{"compound": "TmAu(110)/trigonal SiO2(01-11) interface", "method": "ML-r2SCAN+rVV10", "remark": "this method failed a lab check", "work of separation per unit area [J/m²]": 2.33}
{"compound": "HfVZn4", "space_group": "F-43m", "method": "ML-r²SCAN", "ħω_p [eV]": 2.62}